This document contains no calculations or measurements, only machine-learned estimates of what each named method would give. Some random noise has been added.

Q: What is the estimated HSE binding energy (positive if they attract) (between neutral defects) for As on Y's site next to interstitial Ni in cubic Y2O3 (Ia-3)? A: about 2.40 eV.
The estimated HSE complex binding energy (sum of the two neutral formation energies minus that of the neutral pair) for the nearest-neighbour pair of an added Nb atom on top of the layer and one Sc atom in place of a host W atom in ML WSe2 is 1.85 eV.
Note that the estimated HSE binding energy of the complex for neutral pair from neutral constituents (isolated defects minus complex) for the complex formed by a vanadium dopant on a gallium site and a manganese interstitial defect in gallium(III) nitride is 1.62 eV.
Evaluating the association energy for neutral defects (energy cost of separating the pair) for Sb on O's site next to interstitial Ti in bixbyite In2O3 (Ia-3) with estimated HSE gives about 1.65 eV.
With exchange and correlation described by estimated HSE, the complex binding energy (neutral defects, positive = bound) for a bismuth substitutional on carbon paired with a lithium substitutional on silicon (BiC–LiSi) in 4H-SiC (P63mc) is 5.8 eV.
What does estimated HSE give for the binding energy (positive if they attract) (between neutral defects) of the Si(O)–P(Y) center in cubic yttrium(III) oxide? 5.23 eV.
When Si at a site normally held by Te and the Te monovacancy on neighbouring sites in ML MoTe2 is treated with estimated HSE, the neutral binding energy (referenced to the two isolated neutral defects, positive if pairing is favoured) is 1.0 eV.
For Bi on In's site next to Te on As's site in CuAu-I ordered InGaAs2 (P-4m2, an ordered alloy), estimated HSE gives the binding energy (positive means attraction) for neutral defects as about 0.3 eV.
Estimated HSE binding energy for neutral defects (energy released on pairing) for Fe on In's site next to Si on Zn's site in InGaZnO4 (P2/m, an ordered alloy): 0.5 eV.
